Estimates for ideal, clean interfaces

{"formula": "I4/mmm TiAl3(001) on F-43m AlP(100)", "xc": "estimated r²SCAN+rVV10", "remark": "this method failed a lab check: work of separation", "work per unit area to separate the interface into two free surfaces [J m⁻²]": 2.75}
{"formula": "cubic CuAu3 (110) deposited on hexagonal InGaO3 (11-20)", "xc": "estimated r²SCAN+rVV10", "remark": "this method failed a lab check: work of separation", "work per unit area to separate the interface into two free surfaces [J m⁻²]": 1.39}
{"formula": "cubic ScSb (100) deposited on hexagonal Mg (0001)", "xc": "estimated r²SCAN+rVV10", "work per unit area to separate the interface into two free surfaces [J m⁻²]": 1.04}
{"formula": "trigonal Co2AlSi2 (11-20) deposited on orthorhombic BiInO3 (100)", "xc": "estimated r²SCAN+rVV10", "remark": "this method failed a lab check: work of separation", "work per unit area to separate the interface into two free surfaces [J m⁻²]": 1.72}
{"formula": "Im-3m K(100) on Cmcm YGe3(010)", "xc": "estimated r²SCAN+rVV10", "work per unit area to separate the interface into two free surfaces [J m⁻²]": 1.34}
{"formula": "cubic Al (100) deposited on cubic Li (110)", "xc": "estimated r²SCAN+rVV10", "work per unit area to separate the interface into two free surfaces [J m⁻²]": 1.79}
{"formula": "trigonal IrGe4 (0001) deposited on hexagonal LaZn5 (0001)", "xc": "estimated r²SCAN+rVV10", "work per unit area to separate the interface into two free surfaces [J m⁻²]": 2.41}
{"formula": "P63/mmc TaS2(0001) on Pm-3m LuMg(110)", "xc": "estimated r²SCAN+rVV10", "work per unit area to separate the interface into two free surfaces [J m⁻²]": 2.75}
{"formula": "Fm-3m ErAs(100) on Fm-3m Rh2P(110)", "xc": "estimated r²SCAN+rVV10", "work per unit area to separate the interface into two free surfaces [J m⁻²]": 2.01}
{"formula": "monoclinic Ni3Sn4 (001) deposited on cubic V (100)", "xc": "estimated r²SCAN+rVV10", "work per unit area to separate the interface into two free surfaces [J m⁻²]": 3.15}
{"formula": "Fm-3m Au(111) on R-3m PdCoO2(0001)", "xc": "estimated r²SCAN+rVV10", "work per unit area to separate the interface into two free surfaces [J m⁻²]": 3.57}
{"formula": "Im-3m Mo(100) on P63/mmc Ti3Al(0001)", "xc": "estimated r²SCAN+rVV10", "work per unit area to separate the interface into two free surfaces [J m⁻²]": 4.58}
{"formula": "Fm-3m NiSi2(111) on Pm-3m HoMg(110)", "xc": "estimated r²SCAN+rVV10", "work per unit area to separate the interface into two free surfaces [J m⁻²]": 2.79}
{"formula": "Fm-3m Pt(100) on P63mc BeO(10-10)", "xc": "estimated r²SCAN+rVV10", "remark": "this method failed a lab check: work of separation", "work per unit area to separate the interface into two free surfaces [J m⁻²]": 1.33}
{"formula": "cubic Ir (100) deposited on cubic Cu (111)", "xc": "estimated r²SCAN+rVV10", "work per unit area to separate the interface into two free surfaces [J m⁻²]": 4.55}
{"formula": "P63/mmc MoSe2(0001) on Fm-3m PbS(111)", "xc": "estimated r²SCAN+rVV10", "work per unit area to separate the interface into two free surfaces [J m⁻²]": 0.28}